Estimated by a model fitted to DFT

- film of C15 ZrW2(100) on A15 Nb3Au(100): ML-estimated r²SCAN+rVV10 work of separation 5.9 J/m2
- film of cubic AuZn(100) on rock-salt NdS(100): ML-estimated r²SCAN+rVV10 work of separation 1.6 J/m2